A fitted model's guesses for materials that may not exist (not simulated directly):

Q: What does ML-r2SCAN with HSE06's shift give for amorphous titanium indium tantalum oxide (Ti$_{0.37}$In$_{0.32}$Ta$_{0.31}$O$_{1.995}$) (remark: a learned potential made the glass; this method failed a lab check)?
A: The index of refraction at 633 nm is 2.178.

Task: estimate the ML-r2SCAN+rVV10 result for Au$_{12}$FeSi$_{3}$S$_{20}$ [Pm].
Answer: vibrational zero-point energy 39.4 meV/atom